Surrogate-model predictions

Within ML-estimated HSE06, C on Ge's site next to I on O's site in rutile GeO2 (P42/mnm) (remark: shallow levels aren't counted) is found to have an Ec − ε(+3/+2) of 3.34 eV.
Within ML-r2SCAN, diffusion of interstitial Sb in tetragonal stannous oxide (No. 129) (q = +3) is found to have a migration barrier of 1.04 eV.
The Cl–F complex (Cl_C–F_Si) in 4H-silicon carbide was studied in estimated HSE06, where its binding energy Eb ((Cl_C–F_Si)′′ from Cl_C′ + F_Si′, isolated defects minus complex) equals 5.01 eV.
Diffusion of interstitial Co in hexagonal boron nitride (No. 194) (q = +1) was studied in estimated r2SCAN, where its migration barrier equals 0.15 eV.
The Fe–Ge complex (Fe_Si–Ge_Si) in β-silicon nitride was studied in ML-HSE06, where its binding energy Eb (EF = Ev + Eg/2, isolated defects minus complex) equals -0.03 eV.
Within ML-estimated HSE06, the Cl–Re complex (Cl_O–Re_Zr) in monoclinic zirconium dioxide (remark: shallow levels aren't counted) is found to have an ε(+2/+1) − Ev of 3.31 eV.
Within estimated HSE06, the Li–N complex (Li_i–N_i) in hexagonal lanthana is found to have a binding energy Eb ((Li_i–N_i)^••• from Li_i^• + N_i^••, isolated defects minus complex) of -0.06 eV.
Within ML-predicted HSE06, the C–Mn complex (C_i–Mn_i) in aluminum nitride (remark: shallow levels aren't counted) is found to have an ε(+1/0) − Ev of 3.05 eV.